Q: What does ML-r2SCAN+rVV10 give for amorphous Zr0.56Bi0.44O1.78 (remark: a learned potential made the glass)?
A: The density is 6.92 g/cm³.

Task: estimate the ML-r2SCAN+rVV10 result for amorphous Si96P4 oxynitride with 52% N (remark: a learned potential made the glass).
Answer: density 2.75 g/cm³

Task: estimate the ML-r2SCAN result for amorphous B9Co87Cr4 (remark: a learned potential made the glass).
Answer: density 8.59 g/cm³

Task: estimate the ML-r2SCAN+rVV10 result for amorphous Sn0.45Ga0.29In0.26O1.725 (remark: a learned potential made the glass).
Answer: density 6.37 g/cm³